Surrogate-model predictions

Calculations on I4/mcm Fe2B(101) on Fm-3m Ni(110) with estimated r2SCAN+rVV10 yield a work of separation of 4.8 J/m².

With estimated r2SCAN+rVV10, we obtain for cubic SrHg(111) deposited on hexagonal MoN(11-20) a work of separation of 2.24 J/m².

Calculations on tetragonal Mo3B2(201) deposited on cubic Lu2O3(110) with estimated r2SCAN+rVV10 (remark: this method failed a lab check: work of separation) yield a work of separation of 1.5 J/m².

Calculations on cubic ScAl3(111) deposited on ε-GaSe(0001) with estimated r2SCAN+rVV10 (remark: this method failed a lab check: work of separation) yield a work of separation of 0.42 J/m².

With estimated r2SCAN+rVV10, we obtain for hexagonal TaB2(0001) deposited on orthorhombic Ru5Si3(010) a work of separation of 5.53 J/m².

With estimated r2SCAN+rVV10, we obtain for P63/mmc BN(0001) on R-3m SmSI(0001) a work of separation of 0.22 J/m².

With estimated r2SCAN+rVV10, we obtain for rock-salt ThP(100) deposited on 1:2 ordered perovskite Ba3MgNb2O9(10-12) (remark: this method failed a lab check: work of separation) a work of separation of 1.27 J/m².

With estimated r2SCAN+rVV10, we obtain for rutile IrO2(110) deposited on wurtzite-derived Mg2PN3(100) (remark: this method failed a lab check: work of separation) a work of separation of 1.5 J/m².

With estimated r2SCAN+rVV10, we obtain for perovskite YCrO3(001) deposited on orthorhombic YAlO3(001) a work of separation of 3.84 J/m².

With estimated r2SCAN+rVV10, we obtain for V(110) on a Pt-terminated PtCoO2(0001) (delafossite type) substrate (remark: this method has passed no lab check, and failed one on pairs that react) a work of separation of 7.72 J/m².

With estimated r2SCAN+rVV10, we obtain for hexagonal Pt2Ge(11-21) deposited on monoclinic AlNbO4(20-1) (remark: this method failed a lab check: work of separation) a work of separation of 0.66 J/m².

With estimated r2SCAN+rVV10, we obtain for P63/mmc CrSb(0001) on Cmcm NbB(111) a work of separation of 3.12 J/m².